Estimated by a model fitted to DFT

We ran ML-predicted DFT-HSE06 on As on O's site next to interstitial H in alpha-quartz SiO2 (P3221) (remark: shallow levels aren't counted) and found that its E(0/2-) - E_VBM is 6.9 eV.

When the (Li(i)–Mn(i)) defect complex in 4H-SiC is calculated with surrogate DFT-HSE06, the E_bind (energy released on pairing) for (Li(i)-Mn(i))[1-] formed from Li(i)[1-] + Mn(i)[0] is 1.21 eV.

When As on N's site next to Hf on Al's site in wurtzite AlN (P63mc) is calculated with ML-predicted DFT-HSE06 (remark: shallow levels aren't counted), the E_CBM - E(3+/2+) is 5.32 eV.

We ran ML-predicted DFT-HSE06 on the (Al(O)–H(i)) defect complex in alpha-Al2O3 (R-3c) (remark: shallow levels aren't counted) and found that its E(0/2-) - E_VBM is 6.53 eV.

We ran estimated DFT-HSE06 on C on W's site next to interstitial F in 2H-WSe2 (P63/mmc) and found that its E_bind (energy released on pairing) for (C(W)-F(i))[0] formed from C(W)[0] + F(i)[1-] + h⁺ is 0.4 eV.

When the (Mg(Zn)–P(O)) defect complex in zincite (ZnO) is calculated with ML-DFT-HSE06, the E_bind (energy released on pairing) for Fermi level at the valence band maximum is 0.06 eV.

When the (Ge(Zr)–Se(O)) defect complex in ordered Hf0.5Zr0.5O2 (Pc) (ordered arrangement of the alloy atoms) is calculated with estimated DFT-HSE06 (remark: shallow levels aren't counted), the E(4+/2+) - E_VBM is 1.35 eV.

When the (B(Ga)–Co(i)) defect complex in alpha-GaN is calculated with surrogate DFT-HSE06, the E_bind (energy released on pairing) for (B(Ga)-Co(i))[2+] formed from B(Ga)[0] + Co(i)[2+] is 0.95 eV.